Estimates, from a fitted model

For each compound: ML-estimated mean atomic volume [Å³]; ML-estimated Debye characteristic temperature [K]; ML-estimated melting point T_m [K]
CsErTe2 is 38.2, 160, 1593
BSi7.2C10.8Cl10F5 is 19.94, 210, 536
monoclinic BaH12C4N5Cl3 (space group P21/c, monoclinic) is 11.93, 270, 553
Rb2NaPbO4 is 18.39, 230, 1084
rhombohedral LiPrO2 (space group R-3m, rhombohedral) is 13.03, 400, 1870
NaPdSi2O6 (space group C2/c) is 11.64, 490, 1379
SmSb0.3Te1.7 is 30.0, 200, 1563
BiHC3O6 is 12.43, 250, 643
SrBi2Si3O10 is 13.87, 380, 1385
ZnH8B4Cl2 is 12.25, 260, 387
CsRb2GaO2 is 26.6, 160, 872
FeP2HS2O7 is 13.81, 360, 714
Sr2SiSe4 is 28.0, 210, 1435
K2TiSi2O7 is 13.66, 500, 1419
Rb2VMgF7 is 14.72, 380, 1257
Pr2Re3Sb5 is 22.7, 240, 1779
NdTm3Te6 is 31.4, 190, 1740
SmNaMo2O8 is 13.91, 340, 1378
Ho3Ni19W10 is 13.60, 370, 1764
Ba5Ga2Fe2Se2O15 is 14.98, 340, 1456
ZnBaC2O6 is 12.28, 360, 1205
Ca2Ti5O5 is 12.45, 550, 2082
Sr0.4Ca0.6Cl2O8 is 13.68, 320, 560
Mn4Na19Cs19Cd7O4Se19 is 30.8, 160, 954
YbAl3O7 is 10.62, 620, 2196
Sr2V2FeHO9 is 12.63, 410, 1330
hexagonal BaSm6Te2 (space group P-62m, hexagonal) is 32.8, 180, 1654
rhombohedral K2Nb6O18Zn (space group R-3, rhombohedral) is 14.38, 380, 1584
K2BaO2 is 21.8, 270, 1342
EuAsSiO6 is 11.69, 480, 1538
Li6H4PWO5 is 10.75, 400, 904
Al(IO3)3 is 14.22, 280, 755